Surrogate-model predictions

We ran ML-predicted r²SCAN+rVV10 on a film of tetragonal TiGa3(112) on hexagonal Sr(0001) and found that its work of separation per unit area is 1.7 J/m^2.